These calculated values have been blurred a little, so none is exact.

Question: For N migration by the interstitial mechanism in SiC (P63mc, 4H, charge 0, unpaired electrons: 1), what is the 2D migration barrier in the (0 0 1) plane in approximate HSE06? Answer: about 2.26 eV.
Q: What is the approximate r2SCAN+rVV10 with HSE06 band edges Ec(CH) - Ec(PdSe₂) for CH on PdSe2? A: about 2.77 eV.
The E_bind (EF at the CBM, energy released on pairing) for the F–La complex (F_O–La_Al) in α-Al₂O₃ (remark: some electrons of F_O–La_Al(-2) may be the host's own), according to approximate HSE06, is 2.38 eV.
For the Zr–O complex (Zr_La–Oᵢ) in hexagonal La₂O₃ (P-3m1) (remark: a level of Zr_La(0) may be missing), approximate HSE06 gives the E_bind (neutral pair from neutral constituents, energy released on pairing) as 2.7 eV.
For LaScO3/LaLu0.75Y0.25O3 on Ba0.5Pb0.5HfO3(001), the Ev(LaScO₃) - Ev(LaLu₀.₇₅Y₀.₂₅O₃) expected from approximate dielectric-dependent hybrid+SOC is -0.11 eV.
The approximate r2SCAN (VASP, relaxed) data give the segregation energy relative to the bulk for As substituting for Ge in atomic layer 1 (site 6, coordinated by 1 Ti, 1 Ge and 2 Si) in wide sample 6 of the interface between Si₀.₅Ge₀.₅ and amorphous Ti₀.₅₀(Si,Ge)0.50 as about -1.49 eV.
For the (2+/0) thermodynamic transition level above the valence band edge for the N–H complex (N_O–Hᵢ) in monoclinic Ga₂O₃, the approximate HSE06 value is 0.6 eV.
With approximate r2SCAN, the (−/2−) thermodynamic transition level above the valence band edge for the vacancy–vacancy complex (V_Mo–V_S) in 2H-MoS₂ (P6₃/mmc) (remark: a lower state of v_Mo–v_S(-1) may be missing) is 0.40 eV.
In the approximate HSE06+SOC description of the junction between InAs₁₋ₓSbₓ (x = 0.0625) and InₓGa₁₋ₓAs (x = 0.8125) grown on GaSb(001), the Ec(In₀.₈₁₂₅Ga₀.₁₈₇₅As) - Ec(InAs₀.₉₃₇₅Sb₀.₀₆₂₅) is -0.1 eV.
Density functional theory with approximate HSE06 puts the E_bind (neutral pair from neutral constituents, energy released on pairing) for the Se–Si complex (Se_Si–Siᵢ) in diamond cubic Si (Fd-3m) (remark: Se_Si–Si_i(0) has rearranged away from the named sites) at 3.9 eV.
